Surrogate-model predictions

When the complex formed by an In-for-Hf substitution and a Hf vacancy defect (In<sub>Hf</sub>–Vac<sub>Hf</sub>) in monoclinic HfO<sub>2</sub> is calculated with estimated HSE06, the pair binding energy (In<sub>Hf</sub> (q = -1) + Vac<sub>Hf</sub> (q = +1) ⇌ (In<sub>Hf</sub>–Vac<sub>Hf</sub>) (q = 0), isolated defects minus complex) is 0.62 eV.
We ran estimated HSE06 on the complex formed by a Si-for-Ga substitution and a Si-for-Ga substitution (Si<sub>Ga</sub>–Si<sub>Ga</sub>) in beta-Ga<sub>2</sub>O<sub>3</sub> and found that its pair binding energy (neutral defects, isolated defects minus complex) is -0.3 eV.
We ran estimated HSE06 on the complex formed by a Be-for-W substitution and an interstitial Mn atom (Be<sub>W</sub>–Mn<sub>i</sub>) in 2H-WSe<sub>2</sub> [P6<sub>3</sub>/mmc] (remark: shallow levels aren't counted) and found that its (1+/0) donor level above the valence band is 0.18 eV.
We ran ML-predicted HSE06 on the complex formed by a Cl-for-S substitution and an interstitial Fe atom (Cl<sub>S</sub>–Fe<sub>i</sub>) in 2H-MoS<sub>2</sub> [P6<sub>3</sub>/mmc] and found that its pair binding energy (E<sub>F</sub> at the VBM, isolated defects minus complex) is -0.72 eV.
We ran ML-predicted HSE06 on Ag on Cd's site next to Al on Cd's site in zinc-blende CdTe [F-43m] and found that its pair binding energy (E<sub>F</sub> at the VBM, isolated defects minus complex) is 0.18 eV.
When Hf on Sn's site next to N on O's site in rutile SnO2 [P42/mnm] is calculated with ML-HSE06 (remark: shallow levels aren't counted), the (4+/3+) transition level below the conduction band is 2.01 eV.
When the complex formed by a P-for-N substitution and an interstitial Cl atom (P<sub>N</sub>–Cl<sub>i</sub>) in Si<sub>2</sub>N<sub>2</sub>O [Cmc2<sub>1</sub>] is calculated with ML-predicted HSE06, the pair binding energy (E<sub>F</sub> at the VBM, isolated defects minus complex) is 0.51 eV.
We ran surrogate HSE06 on Re on Zr's site next to interstitial H in monoclinic ZrO2 [P21/c] and found that its pair binding energy (Re<sub>Zr</sub> (q = +1) + H<sub>i</sub> (q = -1) ⇌ (Re<sub>Zr</sub>–H<sub>i</sub>) (q = 0), isolated defects minus complex) is 0.78 eV.
When the complex formed by a Cl-for-N substitution and a Ti-for-Ga substitution (Cl<sub>N</sub>–Ti<sub>Ga</sub>) in hexagonal GaN is calculated with ML-HSE06, the pair binding energy (E<sub>F</sub> at midgap, isolated defects minus complex) is -0.83 eV.
When P on Zn's site next to Sc on Zn's site in InGaZnO4 [P2/m] (an ordered alloy) is calculated with surrogate HSE06, the pair binding energy (P<sub>Zn</sub> (q = +1) + Sc<sub>Zn</sub> (q = +1) ⇌ (P<sub>Zn</sub>–Sc<sub>Zn</sub>) (q = +2), isolated defects minus complex) is -0.05 eV.
We ran surrogate r²SCAN on interstitial In (In<sub>i</sub>) diffusion in zinc blende ZnTe [F-43m] (singly positive) and found that its migration barrier is 1.12 eV.
We ran estimated HSE06 on Ge on Al's site next to interstitial Ni in wurtzite AlN [P63mc] and found that its pair binding energy (Ge<sub>Al</sub> (q = +1) + Ni<sub>i</sub> (q = 0) ⇌ (Ge<sub>Al</sub>–Ni<sub>i</sub>) (q = +1), isolated defects minus complex) is 0.21 eV.
We ran estimated HSE06 on the complex formed by an interstitial K atom and an interstitial Li atom (K<sub>i</sub>–Li<sub>i</sub>) in MgO [Fm-3m] and found that its pair binding energy (E<sub>F</sub> at the VBM, isolated defects minus complex) is -0.31 eV.
When a vacancy of Si next to interstitial vanadium (V, which isn't a vacancy) in 4H-SiC [P63mc] is calculated with estimated HSE06, the pair binding energy (Vac<sub>Si</sub> (q = -1) + vanadium<sub>i</sub> (q = +2) ⇌ (Vac<sub>Si</sub>–vanadium<sub>i</sub>) (q = +1), isolated defects minus complex) is 4.75 eV.
We ran estimated HSE06 on interstitial Cr next to interstitial H in h-BN [P63/mmc] and found that its pair binding energy (neutral defects, isolated defects minus complex) is 3.96 eV.
When the complex formed by an Al-for-Sn substitution and a C-for-O substitution (Al<sub>Sn</sub>–C<sub>O</sub>) in alpha-SnO is calculated with ML-estimated HSE06, the pair binding energy (Al<sub>Sn</sub> (q = -1) + C<sub>O</sub> (q = +4) ⇌ (Al<sub>Sn</sub>–C<sub>O</sub>) (q = +3), isolated defects minus complex) is 2.07 eV.